| Compound | Symmetry | Case | Theory | Remark | Result |
|---|---|---|---|---|---|
| radium nickel titanium oxide (Ra2NiTiO6) | R3, no. 146 | - | ML-r²SCAN+U | - | formation energy -2.50 eV atom⁻¹ |
| RbLuS2 (10-14)/PbS (100) junction | - | - | ML-r²SCAN+rVV10 | this method failed a lab check | work of separation W_sep 0.78 J/m^2 |
| MgSiN2 (100)/LaOBr (001) heterointerface | - | - | ML-r²SCAN+rVV10 with HSE06 band edges | - | valence band offset (MgSiN2 relative to LaOBr) 1.54 eV |
| amorphous aluminum germanium oxide (Ge/(Al+Ge) = 0.49) | - | - | ML-r²SCAN+rVV10 | a learned potential made the glass | per-atom formation energy -2.41 eV atom⁻¹ |
| CdO6Sb2 | Pbcn, no. 60 | - | ML-r²SCAN+rVV10 | - | modulus of rigidity (G) 62 GPa |
| SrNi–amorphous HfO2 interface | - | - | ML-r2SCAN meta-GGA | a learned potential made the glass | W_sep (unrelaxed) 2.33 J/m^2 |
| ML WSe2/TaS2 | - | - | ML-r²SCAN+rVV10 with HSE06 band edges | this method failed a lab check | n-type Schottky barrier height 1.94 eV |
| amorphous Se-Ta (26 at.% Ta, balance Se) | - | - | ML-r²SCAN with HSE06's shift | a learned potential made the glass; this method failed a lab check | predicted optical gap E_opt from Tauc extrapolation 1.79 eV |
| As2GeS5 | Pnna, no. 52 | - | ML-r2SCAN meta-GGA | - | effective mass of a hole (m*_h) 1.65 m₀ |
| amorphous Ge41Te47Se12 | - | - | ML-r2SCAN meta-GGA | a learned potential made the glass | ε(0) 25.5 |
| Ga2S3 (digallium trisulfide) | Pnma, no. 62 | - | ML-r²SCAN+rVV10 | - | effective mass of a hole (m*_h) 1.61 m₀ |
| Sr2CoFeC | P4/mmm | - | ML-r2SCAN meta-GGA | - | modulus of rigidity (G) 35.1 GPa |
| BL CrPSe4 | - | - | ML-r²SCAN+rVV10 | this method failed a lab check | ideal work of separation 0.266 J/m^2 |
| amorphous B0.7Sn0.3O1.65 on top of ML WS2 | - | - | ML-r²SCAN with hybrid band edges | a learned potential made the glass; this method failed a lab check | conduction-band offset ΔE_c (barrier for electrons) 0.38 eV |
| Nb3B2 (111)/InN (0001)A junction | - | - | ML-r²SCAN+rVV10 | this method failed a lab check | work of separation W_sep 3.86 J/m^2 |
| sodium manganese nitride (NaMn2N3) | P-3m1, no. 164 | (0001) face | ML-DFT (PBEsol) | - | IP 1.44 eV |